Estimates, from a fitted model

For each compound: ML-estimated band-gap energy [eV]; ML-estimated bulk modulus [gigapascals]; ML-estimated volume per atom V₀ [Å³ per atom]; ML-estimated Debye temperature [K]; ML-estimated melting temperature [K]
Mg0.3Zn0.7Ge2O5, 5.0, 141, 11.66, 491, 1507
CsGdGeS4, 3.5, 25.4, 27.5, 199, 1340
Sr6NdZn3In4P11, 1.2, 56, 23.8, 287, 1480
F-43m In0.45Ga0.55Sb0.72P0.28, 0.62, 61, 28.2, 256, 931
Cu3Ga3N5, 1.2, 154, 11.50, 445, 1357
Ag7S3Te2Tl3, 0.75, 39.9, 23.6, 126, 877
CsFeSi2O6, 3.2, 57, 15.24, 392, 1447
ZrSe1.88S0.12, 1.1, 36.6, 24.9, 222, 1569
Sc2Se1.5S1.5, 1.8, 62, 22.6, 332, 1782
BaReF9, 3.4, 24.7, 14.64, 212, 549
ZrGa3Ag5Se9, 1.5, 48.3, 23.9, 189, 1100
InP0.9Sb0.1, 1.1, 66, 26.2, 286, 1186
La0.15Eu0.85Te, 1.8, 40.5, 35.3, 187, 1870
Bi2Cl0.8Br0.2IO2, 1.9, 42.4, 22.0, 166, 924
Ba4Li8H2SN4, 2.0, 43.7, 16.35, 330, 1155
Li6CdSe4, 3.0, 36.9, 19.90, 295, 1324
Cu3Sb0.5Sn0.5S4, 0.9, 70, 19.47, 287, 1013
TiCu3Bi6O10, 1.6, 66, 15.58, 240, 1126
As7Cd3NdSn3, 0.38, 64, 25.6, 224, 1047
Fm-3m Ba2SrSO6, 5.1, 96, 15.04, 355, 1839
ZrO0.05Se1.95, 1.1, 35.7, 24.9, 217, 1587
P4/nmm RbNdTiO4, 4.0, 96, 14.77, 403, 1770
P2H9WC3N2O8, 3.6, 21.5, 9.92, 314, 620
HfPN3, 3.4, 210, 10.68, 549, 2075
P-1 AgBiAs0.08P1.92S6, 1.7, 32.6, 21.9, 220, 917
P-4b2 BaTb2PtO5, 2.8, 151, 14.18, 341, 2297
I-42d AgGa0.81In0.19Te2, 1.2, 39.6, 30.3, 175, 989
Ia-3 In1.9Sn0.1O3, 3.5, 178, 12.91, 417, 2024
Cs0.75K0.25Er2Ag3Te5, 1.3, 34.3, 30.6, 161, 1250
I4/mmm CsZnAgSe2, 2.5, 23.8, 28.2, 158, 1146
CsNa5Te3, 2.5, 17.9, 34.8, 176, 1113
BaFeRu3O8, 0.35, 149, 12.21, 378, 1579